# Surrogate-model predictions (not simulated directly)

R-3m RbLaO2(10-14) on Pm-3m LaSn3(100)
functional: ML-r2SCAN+rVV10
remark: this method failed a lab check
work of separation per unit area: 0.93 J m-2

La2RhBi8 [#123], (112) surface
functional: ML-DFT (r2SCAN)
surface energy γ: 0.46 J m-2

vanadium diboride (VB2) [#191], boron vacancy (Vac_B) diffusion, path: the easiest
functional: ML-r2SCAN on a learned potential's paths
migration energy: 1.07 eV

Na2CuGeO4 [P-1]
functional: ML-DFT (r2SCAN)
remark: without LO-TO splitting
ω_max(Γ): 768 cm⁻¹

amorphous SiO2/HfO2 interface modified by an oxide layer of 50 at.% Ge and 50 at.% U on a cation basis
functional: ML-DFT (r2SCAN)
remark: a learned potential made the glass; this method failed a lab check; the HfO2 is largely crystalline
threshold-voltage change (ΔV_TH): -0.202 V

amorphous As34Te66
functional: ML-r2SCAN+D3
remark: a learned potential made the glass
ΔE_form: 0.12 eV/atom

Zr3Ti2Mg3 [#193]
functional: ML-DFT (r2SCAN)
plasma frequency ω_p: 1.90 eV

Cs2MnSe3 [#63]
functional: ML-r2SCAN+rVV10
remark: without LO-TO splitting
ω_max(Γ): 298 cm⁻¹

Mn3CoAs3 [#5]
functional: ML-DFT (r2SCAN)
formation energy from the elements: -0.35 eV/atom

MoTe2 [P-6m2], N on Te's site
functional: ML-r2SCAN+rVV10 with HSE06 band edges
remark: further charges may be stable
ε(0/−) − E_v: 0.57 eV

Au2(Se2O5)(SeO3)2 [#15], bromine substituting for oxygen
functional: ML-DD-RSH-CAM
remark: further charges may be stable
ε(+/0) − E_v: 2.78 eV

PdSb2/c-BN(110) metal-semiconductor junction
functional: ML-r2SCAN with HSE06 band edges
remark: this method failed a lab check
E_c − E_F at the interface: 2.52 eV